BiO6ScTe (P-31c, No. 163), (2-1-14)-oriented surface, from the bulk band edges by ML-DFT-HSE06 → ionization energy 7.0 eV
Al2Se2Te (Cmc2_1, No. 36) by ML-DFT-r2SCAN → effective hole mass 1.1 m0
CCl2In2 (P-3m1, No. 164), (0001)-oriented surface by ML-r2SCAN+rVV10 → ionization energy 6.6 eV
F-43m BeS (110) covered by Fm-3m Rb2PtCl6 (111) by ML-r2SCAN+rVV10 (remark: this method failed a lab check) → interface separation energy 0.2 J/m^2
amorphous Si0.47Ta0.34La0.19O1.148N0.618 by ML-DFT-r2SCAN (remark: a learned potential made the glass) → estimated band gap including tail states 2.7 eV
P6/mmm TiB2(10-12) on Pnma AlO2H(100) by ML-r2SCAN+rVV10 with HSE06 band edges (remark: this method failed a lab check) → φBn 2.7 eV
amorphous 69.9SiO2·20.8ZnO·9.3Al2O3 by ML-r2SCAN+rVV10 (remark: a learned potential made the glass) → formation energy per atom (E_form) -2.8 eV atom⁻¹
ordered K0.5Na1.5Ga2Te3 (C2/m, No. 12), Na self-interstitial (Na_i) by ML-r2SCAN+rVV10 with HSE06 band edges (remark: further charges may be stable) → (+/0) level relative to the valence band maximum 1.7 eV
ordered Ta0.25Nb0.75Rh (P4/mmm, No. 123) by ML-r2SCAN+rVV10 → modulus of rigidity (G) 87 GPa
Fr2RbH3 (I4/mmm), H vacancy by ML-DFT-HSE06 (remark: further charges may be stable) → (0/−) level relative to the valence band maximum 3.2 eV
RaTiTeO6 (P312), at 300 K by ML-DFT-r2SCAN → phonon thermal conductivity of the isotopically pure crystal 4 W/m-K
As2Mg6Sb3Te (P-1, No. 2) by ML-r2SCAN+rVV10 → bulk modulus B0 45 GPa
Mo2N/BP (001) Schottky junction by ML-r2SCAN with HSE06 band edges (remark: this method failed a lab check) → φBn 1.3 eV
AgHfF5 (Immm), (001) surface, from the bulk band edges by ML-DFT-r2SCAN → ionization energy 7.2 eV
ordered Ga0.75Al0.25N (Pm, No. 6), Mg atom occupying a Ga lattice site (MgGa) by ML-DFT-HSE06 (remark: further charges may be stable) → (0/−) level relative to the valence band maximum 0.4 eV
BeCo2Si2Zn (Cmmm, No. 65) by ML-DFT-r2SCAN → modulus of rigidity (G) 90 GPa